However they are worded, all statements below give machine-learned estimates of the named method's results, not calculations or measurements. Some random noise has been added.

Turning to Ba(110) on Ta2Si(112) with hydrogen at 1.12 monolayer coverage trapped beneath the film (remark: not checked against measurements), the ML-estimated r2SCAN meta-GGA work of adhesion (energy per area to part the interface into relaxed surfaces, leaving the impurity where the energy is lower) amounts to 1.88 J m⁻².
For In(101) on Ta2O5(111) with an amount of boron equivalent to 0.30 ML where the two meet (remark: this method failed a lab check: a work of adhesion's change between two substrates), the work of adhesion (energy per area to part the interface into relaxed surfaces, leaving the impurity where the energy is lower) at the ML-estimated r2SCAN+rVV10 level of theory is about 0.7 J m⁻².
For reference, the ML-estimated r2SCAN meta-GGA relaxed work of separation (impurity left on the energetically preferred surface) for the interface between Ce(111) and Sr-terminated SrHfO3(101) containing an amount of hydrogen equivalent to 1/3 ML (remark: not checked against measurements) is 1.3 J m⁻².
Result for Sn(100) on MoB2(10-14) with 8.6 atoms/nm² of fluorine trapped beneath the film (remark: not checked against measurements), ML-estimated r2SCAN meta-GGA level, work of separation: about 0.4 J m⁻².
Turning to the Rh(111)/Ni2B(101) boundary decorated with 2.4 atoms of fluorine per square nanometre (remark: not checked against measurements), the ML-estimated r2SCAN meta-GGA relaxed interfacial work of separation amounts to about 2.9 J m⁻².
We report the ML-estimated r2SCAN+rVV10 relaxed work of separation for the Na(110)/corundum-structured Al2O3(0001) interface after the addition of carbon at a coverage of 1.38 ML (remark: this method failed a lab check: a work of adhesion's change between two substrates) as 0.9 J m⁻².
When a layer of Ir(111) on a substrate of KCl(001) with carbon at a coverage of 1/3 ML sandwiched between them (remark: not checked against measurements) is treated with ML-estimated r2SCAN meta-GGA, the impurity-modified work of separation is 0.08 J m⁻².
